# Learned estimates of DFT results for materials that may not exist

Crystal & Symmetry & Case & Functional & Remark & Result \\
\hline
monoclinic Sr$_{4}$V$_{4}$InFe$_{4}$WN$_{5}$ & No. 15 & - & ML-r²SCAN & - & Young's modulus 125 GPa \\
tetragonal AcCePm$_{4}$NbO$_{12}$ & No. 119 & - & ML-r²SCAN & 4f levels left out & gap slope with pressure 16 meV/GPa \\
hexagonal BaAg$_{4}$Cd & No. 191 & - & ML-r²SCAN & - & states at Fermi level with spin-orbit coupling 0.391 per eV per atom \\
orthorhombic Sr$_{3}$SbN & No. 70 & - & ML-r2SCAN + spin-orbit coupling & - & valence spin splitting 0.00 meV \\
rhombohedral In$_{3}$Ni$_{2}$ & No. 148 & - & ML-r²SCAN & - & resistivity times mean free path along worst axis 19.3 ×10⁻¹⁶ Ω m² \\
monoclinic C$_{6}$H$_{8}$N$_{2}$O$_{4}$ & No. 14 & - & ML-r2SCAN+rVV10 shifted to the HSE06 gap & - & efficiency of an ideal solar cell 0.5 μm thick by direct absorption 0.7 % \\
CeLi2CP2O6 & C2/m & at 300 K & ML-r2SCAN+U & - & median free path (heat carriers) 55 nm \\
MgGaFeRuAu & P-6m2 & - & ML-r²SCAN & - & largest spin moment within a sphere 3.00 μB \\
amorphous Fe80B13Hf7 & - & - & ML-r²SCAN & a learned potential made the glass & mean coordination 12.3 \\
tetragonal FRhIr$_{2}$ & No. 119 & - & ML-r²SCAN & - & resistivity times mean free path along best axis 7.2 ×10⁻¹⁶ Ω m² \\
monoclinic Pt$_{2}$CoSi & No. 11 & - & ML-r²SCAN & - & spin polarisation of current 55 % \\
orthorhombic CaAlMg$_{4}$ & No. 44 & - & ML-r²SCAN & - & interband ε2 (0.5 eV) 75 \\
monoclinic Si$_{2}$H$_{7}$GdO$_{8}$S & No. 4 & - & ML-r2SCAN+rVV10 & - & highest phonon frequency 3613 cm-1 \\
La2Zn5Sb2 & P4/mmm & - & ML-r²SCAN & - & volume 22.6 Å³/atom \\
La$_{2}$O$_{2}$Se(0001) [P-3m1] covered by Cu$_{2}$GeS$_{3}$(010) [Cc], coincidence cell 2 & - & - & ML-r2SCAN+rVV10 & - & shortest distance across 1.80 Å \\
Sc4AgGa12 & Im-3m & - & ML-r²SCAN & - & elastic constant (C11) 139 GPa \\
rhombohedral LiErTe$_{2}$ & No. 166 & - & ML-r²SCAN & - & hole mass (in the ab plane) 0.74 m_e \\
rhombohedral Ag$_{2}$TiSO$_{6}$ & No. 146 & - & ML-HSE & - & refractive index 2.05 \\
tetragonal Au$_{2}$Ag$_{3}$Ga$_{9}$ & No. 123 & - & ML-r²SCAN & - & rms Fermi velocity 9.5 ×10⁵ m/s \\
orthorhombic Ca$_{4}$TaTiZn$_{24}$Cu$_{12}$Pt & No. 25 & - & ML-r²SCAN & - & spin polarisation at Fermi level 1 % \\
Be6PtO8 & Fm-3m & at 300 K & ML-r²SCAN & - & frequency below which heat is carried (50%) 107 cm-1 \\
YMg2Zn2 & I4/mmm & - & ML-r²SCAN & - & reflectance (450 nm) 54.1 % \\
triclinic K$_{4}$FeMoP$_{2}$O$_{12}$ & No. 2 & at 300 K & ML-r2SCAN+U & - & median free path (heat carriers) 5.2 nm \\
monoclinic CuPtSe$_{4}$ & No. 12 & - & ML-r²SCAN & - & interband ε2 (0.75 eV) 55 \\